Formula  Symmetry  Functional  αV/3 at 300 K (r2SCAN) [10⁻⁶/K]
Bi2PdLa  I4/mmm, tetragonal  ML-r²SCAN, quasi-harmonic to first order  16.4
RbY4S2  Cmcm, orthorhombic  ML-r²SCAN, quasi-harmonic to first order  13.7